Machine-learning estimates, not calculations

With ML-estimated r2SCAN+rVV10, we obtain for the ScPO4(100) (zircon type)/CoAl(110) interface (remark: this method failed a lab check: a work of adhesion's change between two substrates) a reversible work per unit area to separate the interface into two free surfaces of 0.62 J/m^2. Calculations on Fm-3m YB12(100) on P-4m2 Si3Ge(112) [diamond structure (110)] with ML-estimated r2SCAN+rVV10 (remark: this method failed a lab check: work of separation) yield a work per unit area to separate the interface into two free surfaces of 2.4 J/m^2. Calculations on cubic LaZn(110) deposited on trigonal Ta2N(10-10) with ML-estimated r2SCAN+rVV10 yield a work per unit area to separate the interface into two free surfaces of 3.12 J/m^2. Calculations on tetragonal Nb3Si2(100) deposited on tetragonal Sr4As2O(001) with ML-estimated r2SCAN+rVV10 (remark: this method failed a lab check: work of separation) yield a work per unit area to separate the interface into two free surfaces of 1.82 J/m^2. With ML-estimated r2SCAN+rVV10, we obtain for cubic Co2FeGa(100) deposited on tetragonal Si3Ge(110) [diamond structure (100)] (remark: this method failed a lab check: work of separation) a work per unit area to separate the interface into two free surfaces of 3.39 J/m^2. Calculations on hexagonal Cr2AlC(10-10) deposited on tetragonal Pa(110) with ML-estimated r2SCAN+rVV10 yield a work per unit area to separate the interface into two free surfaces of 3.47 J/m^2. With ML-estimated r2SCAN+rVV10, we obtain for Ag(001) on PtSi(210) (MnP structure) (remark: this method has passed no lab check, and failed one on pairs that react) a reversible work per unit area to separate the interface into two free surfaces of 1.98 J/m^2. With ML-estimated r2SCAN+rVV10, we obtain for P-6m2 MoC(10-10) on I-42d CuAlS2(110) (remark: this method failed a lab check: work of separation) a work per unit area to separate the interface into two free surfaces of 1.44 J/m^2. Calculations on tetragonal Nb5Te4(110) deposited on tetragonal IrO2(110) with ML-estimated r2SCAN+rVV10 yield a work per unit area to separate the interface into two free surfaces of 1.92 J/m^2. With ML-estimated r2SCAN+rVV10, we obtain for trigonal Ta2C(0001) deposited on rhombohedral Al2O3(0001) (remark: this method failed a lab check: work of separation) a work per unit area to separate the interface into two free surfaces of 1.55 J/m^2. Calculations on orthorhombic TiSi(110) deposited on rhombohedral Ni3C(11-23) with ML-estimated r2SCAN+rVV10 yield a work per unit area to separate the interface into two free surfaces of 3.85 J/m^2. Calculations on cubic Nb3Sn(110) deposited on cubic Yb(110) with ML-estimated r2SCAN+rVV10 yield a work per unit area to separate the interface into two free surfaces of 2.41 J/m^2. With ML-estimated r2SCAN+rVV10, we obtain for cubic Ta(100) deposited on orthorhombic ZrGe(110) a work per unit area to separate the interface into two free surfaces of 3.47 J/m^2. Calculations on cubic TbHg(100) deposited on cubic MgO(100) with ML-estimated r2SCAN+rVV10 (remark: this method failed a lab check: work of separation) yield a work per unit area to separate the interface into two free surfaces of 0.85 J/m^2. Calculations on Fm-3m VH2(111) on Pm-3n Nb3Au(110) with ML-estimated r2SCAN+rVV10 yield a work per unit area to separate the interface into two free surfaces of 3.73 J/m^2. With ML-estimated r2SCAN+rVV10, we obtain for trigonal PtSe2(0001) deposited on cubic Nb3Au(111) a work per unit area to separate the interface into two free surfaces of 2.57 J/m^2.